Surrogate-model predictions for known or invented materials (not simulated directly)

compound	functional	remark	mass density ρ_m [g/cm³]
non-crystalline sodium hafnium oxide (Hf/(Na+Hf) = 0.39)	ML-r²SCAN+rVV10	a learned potential made the glass	5.80
amorphous Si58Te24Al18 oxynitride with 50% N	ML-r²SCAN+rVV10	a learned potential made the glass	3.67
amorphous Hf89Al11 oxynitride with 17% N	ML-r²SCAN+rVV10	a learned potential made the glass	9.22
non-crystalline SiAlCaON (24.3 at.% Si, 11.4 at.% Al, 3.5 at.% Ca, 43.7 at.% O and 17 at.% N)	ML-r²SCAN+rVV10	a learned potential made the glass	2.77
amorphous Si57Al34Zr9 oxide	ML-r²SCAN+rVV10	a learned potential made the glass	2.71
amorphous Ti89Y11 oxynitride with 82% N	ML-r²SCAN+rVV10	a learned potential made the glass	4.38
non-crystalline SiAlON (35.2 at.% Si, 4.3 at.% Al, 27.8 at.% O and 32.7 at.% N)	ML-r²SCAN+rVV10	a learned potential made the glass	2.82
non-crystalline tin indium tungsten oxide (In/(Sn+In+W) = 0.16, W/(Sn+In+W) = 0.09)	ML-r²SCAN+rVV10	a learned potential made the glass	6.66
non-crystalline silicon boron tungsten oxide (B/(Si+B+W) = 0.23, W/(Si+B+W) = 0.19)	ML-r²SCAN+rVV10	a learned potential made the glass	3.04
non-crystalline Bi–Sb–Te–S (27 at.% Bi, 29 at.% Sb, 28 at.% Te and 16 at.% S)	ML-r²SCAN+rVV10	a learned potential made the glass	6.07
non-crystalline zirconium silicon aluminum hafnium oxide (Si/(Zr+Si+Al+Hf) = 0.23, Al/(Zr+Si+Al+Hf) = 0.18, Hf/(Zr+Si+Al+Hf) = 0.15)	ML-r²SCAN+rVV10	a learned potential made the glass	5.01
non-crystalline tantalum hafnium oxide (Hf/(Ta+Hf) = 0.39)	ML-r²SCAN+rVV10	a learned potential made the glass	8.28
non-crystalline Ge–Sb–Te (37 at.% Ge, 21 at.% Sb and 42 at.% Te)	ML-r²SCAN+rVV10	a learned potential made the glass	5.67
non-crystalline gallium zinc oxide (Zn/(Ga+Zn) = 0.46)	ML-r²SCAN+rVV10	a learned potential made the glass	5.29
a-Fe–B–P (66 at.% Fe, 18 at.% B and 16 at.% P)	ML-r²SCAN	a learned potential made the glass	6.85
amorphous Zr45Ni28Hf27 oxide	ML-r²SCAN+rVV10	a learned potential made the glass	6.85